Estimates from a network trained on simulations (not simulated directly)

Q: What does ML-r2SCAN+U and HSE06 give for CeTaNbO6 (space group P42nm, no. 102)?
A: The real part of the refractive index is 2.3.

Task: estimate the ML-r2SCAN result for Zn2In2Ga (space group P21/m, no. 11).
Answer: small-sphere absorption in water over the 700–1350 nm range 1.3 μm²/μm³

Q: What does ML-r2SCAN give for Y11NiSn3Rh5 (space group Pbam, no. 55)?
A: The SOC-corrected formation energy is -0.8 eV per atom.

Task: estimate the ML-r2SCAN shifted to the HSE06 gap result for Rb2KPaF8 (space group P-1).
Answer: n at 589 nm 1.5

Q: What does ML-r2SCAN+rVV10 shifted to the HSE06 gap give for KSr2SmBr8 (space group P2/m, no. 10)?
A: The Δn (long-wavelength limit) is 0.03.

Task: estimate the ML-r2SCAN result for Yb3ZnGa (space group Cmcm, no. 63).
Answer: reflection dip wavelength λ_dip 552 nm

Q: What does ML-r2SCAN give for ScNiUSe3 (space group Cmcm, no. 63)?
A: The density ρ is 7.5 g/cc.

Q: What does ML-r2SCAN+rVV10 give for C4H5N3 (space group Cmc21, no. 36)?
A: The hole effective mass along the c axis is 5 mₑ.

Q: What does ML-DD-r2SCANH with spin-orbit coupling give for Ca2HgSe3 (space group Cc, no. 9)?
A: The excess of the smallest direct bandgap over the fundamental bandgap at the DD-r2SCANH level is 0.01 eV.

Task: estimate the ML-r2SCAN result for CaPtAuAl2 (space group P4/nmm, no. 129).
Answer: interband ε_2 averaged over 800–2500 nm 47

Task: estimate the ML-r2SCAN shifted to the HSE06 gap result for LiRhTi2O6 (space group C2/c, no. 15).
Answer: Abbe value 16

Task: estimate the ML-r2SCAN+rVV10 result for Hg8TeSe3S4 (space group Pmma, no. 51).
Answer: plasmonic figure of merit −ε′/ε″ at 633 nm 0.0

Q: What does ML-r2SCAN give for SrLaCo2Ni2AgGe3 (space group P-4m2, no. 115)?
A: The stiffness matrix element C44 is 40 GPa.

Q: What does ML-r2SCAN give for Y3ZnGa (space group Pnma, no. 62)?
A: The lowest plasmon energy ħω_pl is 13 eV.

Q: What does ML-r2SCAN give for MgPd3Ga (space group Cmcm, no. 63)?
A: The stiffness matrix element C66 is 66 GPa.

Q: What does ML-r2SCAN + SOC give for K2PdBrF3 (space group Amm2)?
A: The VB spin-splitting coefficient α is 0.069 eV Å.